Rough figures, taken from calculations and perturbed at random

* α-Al2O3, single O interstitial immediately neighbouring interstitial O: approximate HSE06 (+2/+1) level measured from the valence band maximum 0.64 eV
* diamond-cubic Ge [Fd-3m], nearest-neighbor pair of a vacant germanium site and gallium in place of one germanium atom: approximate HSE06 complex binding energy for total charge -1 0.68 eV
* SiC [P63mc], Si-site Se with an adjacent Si vacancy, q = +1, 4H, unpaired electrons: 1: approximate r2SCAN migration barrier (within the (0 0 1) plane) 5.64 eV
* bixbyite Y2O3, Al_Y-Hf_Y pair: approximate HSE06 defect-pair binding energy for Al_Y(-1) + Hf_Y(0) → Al_Y–Hf_Y(-1) 0.77 eV
* c-Si, complex of In on the Si site and a Pt atom occupying a Si site: approximate HSE06 energy gain upon In_Si(0) + Pt_Si(+1) → In_Si–Pt_Si(+1) 1.17 eV
* bulk hexagonal BN, V_B-H_i complex: approximate HSE06 transition level for -1/-2 relative to the VBM 4.08 eV
* bixbyite In2O3 [Ia-3], interstitial F next to interstitial F: approximate HSE06 (remark: F_i–F_i(0) can rearrange into a lower defect; F_i–F_i can rearrange into a lower defect; F_i can rearrange into a lower defect) binding energy of the complex formed via F_i(0) + F_i(0) → F_i–F_i(0) 0.36 eV
* hexagonal La2O3, Sr on the La sublattice with the N_O substitutional defect as its nearest neighbour: approximate HSE06 (remark: the host may rearrange around N_O–Sr_La(+2); the host may rearrange around N_O(+3); N_O(+3) may not be converged) reaction energy gain for N_O(+3) + Sr_La(-1) → N_O–Sr_La(+2) 0.82 eV
* β-Ga2O3, nearest-neighbor pair of Hf on the Ga site and a Ca atom occupying a Ga site: approximate HSE06 energy lowering upon pairing, Ca_Ga(-1) + Hf_Ga(+1) → Ca_Ga–Hf_Ga(0) 0.48 eV
* hafnon (HfSiO4), P_Si-P_Si pair: approximate HSE06 (remark: some electrons of P_Si–P_Si(-4) may be the host's own; P_Si–P_Si(-4) may not be converged) ε(-2/-4) referenced to the valence band edge 6.27 eV
* β-Si3N4, vacancy on the N sublattice directly beside one C atom in place of a host Si atom: approximate HSE06 (remark: C_Si–v_N(-3) can rearrange into a lower defect; C_Si–v_N can rearrange into a lower defect) -2/-3 charge-state transition energy above the VBM 4.14 eV
* GaN, Ar_int, q = 0, wurtzite: approximate r2SCAN migration energy (within the (0 0 1) plane) 1.06 eV
* α-quartz SiO2, nearest-neighbour pair of one Li atom in an interstitial position and one Sn atom in place of a host Si atom: approximate HSE06 binding energy (positive if they attract) (between neutral defects) 2.41 eV
* GeO2 [P3121], migration of interstitial nickel, α-quartz, charge +2, unpaired electrons: 2: approximate r2SCAN activation energy for migration (along [0 0 1]) 0.06 eV
* polar orthorhombic HfO2, nearest-neighbor pair of interstitial O and Ti in place of one Hf atom: approximate HSE06 (remark: the host may rearrange around Ti_Hf(+2); the host may rearrange around O_i(+2)) binding energy at E_F = the host's own trapped hole's level 0.1 eV
* Hf0.5Zr0.5O2 in hafnia's polar orthorhombic form, with Hf and Zr in alternate (001) planes, Al_Hf-La_Hf complex: approximate HSE06 binding energy for E_F pinned at the conduction band's bottom 0.16 eV
* litharge-type SnO, C substituting O and migrating via a O vacancy in charge state 0: approximate r2SCAN migration barrier (within the (0 0 1) plane) 1.08 eV
* cassiterite (SnO2), zinc on the tin site beside zinc substituting for tin: approximate HSE06 (remark: the host may rearrange around Zn_Sn–Zn_Sn(0); the host may rearrange around Zn_Sn–Zn_Sn(-1)) position of the 0/-1 level above the VBM 1.21 eV
* anatase (TiO2), vacancy of Ti next to interstitial H: approximate HSE06 (remark: the host may rearrange around v_Ti–H_i(+1); the host may rearrange around v_Ti(0)) binding energy at E_F = the host's own trapped hole's level 0.4 eV
* zinc-blende GaAs, As_Ga-In_Ga pair: approximate HSE06 binding energy of the +2 complex 0.13 eV
* monoclinic ZrO2, Ca_Zr substitution paired with an oxygen vacancy: approximate HSE06 (remark: the host may rearrange around Ca_Zr–v_O(+2); a lower state of Ca_Zr–v_O(+2) may be missing; the host may rearrange around Ca_Zr(0)) equilibrium binding energy at the host's own trapped hole's level 0.87 eV
* InGaZnO4 [P2/m], 1NN complex of a vacancy on the Zn sublattice with one Mg atom in place of a host Zn atom, an ordered alloy: approximate HSE06 (remark: the host may rearrange around Mg_Zn–v_Zn(0); the host may rearrange around v_Zn(0)) binding energy for all-neutral constituents 0.53 eV
* zinc-blende SiGe [F-43m], Sn in place of one Ge atom paired with a missing Si atom, an ordered alloy: approximate HSE06 -1/-2 level, VBM-referenced 0.71 eV
* MgO [Fm-3m], empty O lattice site next to the Ti-on-Mg substitution: approximate HSE06 ε(+3/+2) referenced to the valence band edge 2.55 eV
* fluorite CaF2, yttrium atom occupying a calcium site next to a vacant calcium site: approximate HSE06 (remark: the host may rearrange around v_Ca(0)) binding energy (positive if they attract) (between neutral defects) 7.66 eV
* orthorhombic Si2N2O, C atom at an interstitial site, q = 0: approximate r2SCAN (remark: At the highest saddle the closed shell isn't the lowest electronic state) migration barrier (in all three dimensions) 3.38 eV
* Y3Al5O12, Zr atom at an interstitial site carrying total charge +4, garnet: approximate r2SCAN (remark: In r2SCAN a form with the displaced host atom further from the guest, or the host further rearranged, lies up to 0.2 eV below the lowest compact form) migration barrier (in all three dimensions) 2.29 eV
* Pt [Fm-3m], helium migration by the interstitial mechanism, fcc: approximate r2SCAN rate-limiting migration barrier (in all three dimensions) 0.01 eV
* tetragonal SrTiO3, Nb occupying one Ti site paired with the Sr vacancy at nearest-neighbour distance: approximate HSE06 (remark: sensitive to the host's soft mode; the perfect host can distort, which the reference lacks; the host may rearrange around Nb_Ti–v_Sr(+2); a lower state of Nb_Ti–v_Sr(+2) may be missing; the host may rearrange around v_Sr(0)) complex binding energy for total charge +2 0.23 eV
* C [Fd-3m], Be atom occupying a C site next to a vacant C site: approximate HSE06 (remark: Be_C–v_C(-3) may not be converged) thermodynamic -2/-3 level above the valence band 5.39 eV
* wurtzite AlN, O-on-N substitution in the first coordination shell of one O atom in place of a host N atom: approximate HSE06 binding energy (attraction positive) for O_N(+1) + O_N(+1) → O_N–O_N(+2) 0.14 eV
* B3 AlAs, Be on Al's site next to a vacancy of As: approximate HSE06 complex binding energy, Be_Al(-1) + v_As(0) → Be_Al–v_As(-1) 0.4 eV